MnCuSO4 (P-1) by ML-DFT-r2SCAN → F$_{vib}$ including zero-point energy at 50 K 76.2 meV/atom
tetragonal Mg-Co-Sn compound MgCoSn (P4/nmm) by ML-DFT-r2SCAN → F$_{vib}$ including zero-point energy at 50 K 32.3 meV/atom
CoAl3P4 (P-43m) by ML-DFT-r2SCAN → F$_{vib}$ including zero-point energy at 50 K 54.7 meV/atom
Ho2Co(TiO4)2(TeO3)2 (P-1) by ML-r2SCAN+U → F$_{vib}$ including zero-point energy at 50 K 68.4 meV/atom
cubic Ti$_3$Si$_2$C (P4$_1$32) by ML-DFT-r2SCAN → F$_{vib}$ including zero-point energy at 50 K 60.8 meV/atom
orthorhombic La$_6$Hg$_3$PO$_{14}$ (Cmmm) by ML-DFT-r2SCAN → F$_{vib}$ including zero-point energy at 50 K 53.3 meV/atom
VCo3Pt2Rh6 (P-1) by ML-DFT-r2SCAN → F$_{vib}$ including zero-point energy at 50 K 30.7 meV/atom
hexagonal Y-Pt compound YPt$_5$ (P6/mmm) by ML-DFT-r2SCAN → F$_{vib}$ including zero-point energy at 50 K 20.2 meV/atom
tetragonal Y$_2$NbO$_4$(PO$_4$) (I$\bar{4}$m2) by ML-DFT-r2SCAN → F$_{vib}$ including zero-point energy at 50 K 78.5 meV/atom
trigonal Li$_4$Hf$_3$RuRh$_3$W (P$\bar{3}$m1) by ML-DFT-r2SCAN → F$_{vib}$ including zero-point energy at 50 K 38.8 meV/atom
GaMoSbO6 (P-31c) by ML-r2SCAN+U → F$_{vib}$ including zero-point energy at 50 K 72.1 meV/atom
tetragonal Ru-Al compound Ru$_3$Al$_2$ (P4/mbm) by ML-DFT-r2SCAN → F$_{vib}$ including zero-point energy at 50 K 42.5 meV/atom